compound	space group	case	method	remark	result
In<sub>0.5</sub>Ga<sub>0.5</sub>P/In<sub>0.5625</sub>Ga<sub>0.4375</sub>P interface on GaAs(110)	-	-	ML-HSE06 + SOC	this method failed a lab check	conduction band offset of In<sub>0.5625</sub>Ga<sub>0.4375</sub>P with respect to In<sub>0.5</sub>Ga<sub>0.5</sub>P -0.05 eV
Be<sub>5</sub>Cu<sub>2</sub>Si	No. 71	(100) surface plane	ML-RPBE	-	RPBE adsorption energy of Cl -1.33 eV
C<sub>2</sub>Cr<sub>3</sub>Ga<sub>2</sub>Ir	No. 156	-	ML-DFT (r2SCAN)	-	modulus of elasticity in shear 103 GPa
Zr<sub>0.79</sub>Ba<sub>0.21</sub>O<sub>1.439</sub>N<sub>0.234</sub> glass	-	-	ML-r²SCAN+rVV10	a learned potential made the glass	Young's modulus (Y) 103 GPa
Na<sub>26</sub>Nb<sub>7</sub>O<sub>32</sub>Sc	No. 1	-	ML-DFT (r2SCAN)	-	predicted band gap 3.83 eV
Cs<sub>3</sub>F<sub>7</sub>La	No. 8	(001) surface plane, from the bulk band edges	ML-hybrid DFT (HSE06)	-	ionization potential (IP) 7.44 eV
HfV3S2O4	Immm	-	ML-r²SCAN+U	without LO-TO splitting	highest phonon wavenumber at q = 0 (without LO–TO splitting) 636 1/cm
largely disordered Pt<sub>3</sub>Sr on an a-HfO<sub>2</sub> substrate, with 7 interfacial O atoms per nm²	-	-	ML-DFT (r2SCAN)	a learned potential made the glass	rigid work of separation 3.00 J m-2
AlSi<sub>2</sub>SrY	No. 119	-	ML-DFT (r2SCAN)	-	modulus of elasticity in shear 41.3 GPa
CuRu	No. 166	-	ML-DFT (r2SCAN)	-	heat of formation 0.15 eV atom⁻¹
ML GaS in contact with Mo(100)	-	-	ML-r²SCAN+rVV10 with HSE06 band edges	this method failed a lab check	electron Schottky barrier 1.46 eV
As<sub>6</sub>Co<sub>3</sub>RuSn<sub>6</sub>	No. 148	-	ML-DFT (r2SCAN)	-	compression modulus 102 GPa
NTi<sub>4</sub>Zn	No. 63	(100) surface plane	ML-DFT (r2SCAN)	-	electron work function 3.83 eV
amorphous La57Ni31Sr12 oxynitride with 11% N	-	-	ML-r²SCAN+rVV10	a learned potential made the glass	gravimetric density 5.92 g cm⁻³
Mg21Mn8Zn4Cu3Pt28	P2/m	-	ML-DFT (r2SCAN)	-	predicted band gap 0.00 eV
CdAs2	I4122	C on As's site	ML-r²SCAN+rVV10 with HSE06 band edges	further charges may be stable	transition level ε(0/-) measured from the VBM 0.18 eV
interface between Pt(001) and TaB(101) (CrB type)	-	-	ML-r²SCAN+rVV10	this method failed a lab check	interfacial cleavage energy 5.03 J m-2
In(101) on GeO2(100) (rutile structure)	-	-	ML-r²SCAN+rVV10 with HSE06 band edges	-	electron Schottky barrier -0.34 eV
BSi<sub>4</sub>ZnZr<sub>6</sub>	No. 64	(100) surface plane	ML-DFT (r2SCAN)	-	electron work function 4.46 eV
interface between Ni(001) and BeAl<sub>2</sub>O<sub>4</sub>(101) (olivine type)	-	-	ML-r²SCAN+rVV10 with HSE06 band edges	-	electron Schottky barrier 4.55 eV
Al<sub>0.9375</sub>Ga<sub>0.0625</sub>As/InP interface on GaAs(001)	-	-	ML-HSE06 + SOC	this method failed a lab check	valence band offset of Al<sub>0.9375</sub>Ga<sub>0.0625</sub>As with respect to InP -0.21 eV
Fe12Pd4O3	P4/mmm	-	ML-DFT (r2SCAN)	-	compression modulus 171 GPa
Co on diamond(001)	-	-	ML-r²SCAN with HSE06 band edges	this method failed a lab check	electron Schottky barrier 4.41 eV
ScNbO4	I41md	-	ML-r²SCAN, over all directions	-	effective mass of electrons 1.77 m₀
Ba<sub>2</sub>Ge<sub>4</sub>IrPt<sub>3</sub>	No. 115	-	ML-DFT (r2SCAN)	-	compression modulus 102 GPa
Pd(S) alloy at 850 K	-	-	ML-DFT (r2SCAN)	-	free energy change per solute atom on segregation from the bulk to grain boundaries -1.03 eV
Cs<sub>2</sub>F<sub>6</sub>InRb	No. 225	-	ML-DFT (r2SCAN)	-	hole effective mass 6.9 m₀
MgSr<sub>2</sub>Te<sub>3</sub>	No. 62	(210) surface plane, from the bulk band edges	ML-r²SCAN+rVV10	-	ionization potential (IP) 4.77 eV
CoO<sub>2</sub>Zn	No. 166	Co–Zn antisite pair, charge: 0	ML-r²SCAN+U	-	site-exchange energy for two neighboring atoms 0.19 eV
Co<sub>4</sub>O<sub>9</sub>Sb<sub>2</sub>	No. 165	-	ML-r²SCAN+U	-	heat of formation -1.47 eV atom⁻¹
AgCl<sub>2</sub>I<sub>2</sub>MnTl	No. 82	-	ML-r²SCAN+U+rVV10	-	effective mass of electrons 1.12 m₀
Ac<sub>3</sub>K<sub>2</sub>LiO<sub>6</sub>	No. 121	-	ML-DFT (r2SCAN)	-	r2SCAN high-frequency relative permittivity 3.54